Estimates, from a fitted model

# ML-estimated C11 [gigapascals]; ML-estimated thermal conductivity [W/(cm K)]; ML-estimated Young's modulus [GPa]; ML-estimated highest phonon frequency [cm⁻¹]; ML-estimated Debye temperature [kelvin]
V₀.₂₂Pt₀.₇₈ 358 0.273 299 193 300
Zr(CrO₄)₂ 115 0.0386 72 1006 368
In₀.₁₅Tl₀.₈₅NbF₆ 35.0 0.0081 22.2 697 171
TaInS₄ 78 0.0201 57 397 229
Co₀.₉₈W₀.₀₂ 273 0.89 208 271 441
F 6.3 0.0233 8.9 1108 157
Re₀.₇Pt₀.₃ 585 0.427 498 190 420
Ce₃Nb₃In₆Ir₇ 205 0.068 149 250 226